# Output of a DFT surrogate for possibly hypothetical materials

TmIr₃Ge₇ (011̄2) surface (space group R3̄c); ML-r2SCAN meta-GGA; workfunction 4.41 eV